Values estimated by a neural network for known or invented materials (not simulated directly).

SrAsF₅ [No. 2], calculated at 300 K by ML-r2SCAN → percentage contribution of four-phonon processes to the scattering of heat-carrying phonons 20.3
cubic GaAs(110)/orthorhombic Ru₂Si(010) stack by ML-r2SCAN+rVV10 → shortest interfacial contact distance 2.33 Å
KHgCl₃ [No. 62] by ML-r2SCAN+rVV10 → mass-specific isochoric heat capacity at 298 K 0.347 J g⁻¹ K⁻¹
Hf₂TiC₃ [No. 71] by ML-r2SCAN → atomisation energy per atom including spin-orbit effects 7.59 eV per atom
Sc₅Mg₄Ag [No. 123] by ML-r2SCAN → R(633 nm) 55.1 %
PdRuMoO₆ [No. 149] by ML-r2SCAN+U → magnetization 0.007 T
ZnIn₄P₄O [No. 160], calculated at 300 K by ML-r2SCAN+rVV10 → 50% thermal conductivity accumulation frequency 43.9 cm-1
tetragonal HgCdTe₂(001) [zincblende (100)] covered by orthorhombic CoGe₂(110) by ML-r2SCAN+rVV10 with HSE06 band edges (remark: this method failed a lab check) → ΦBp 0.59 eV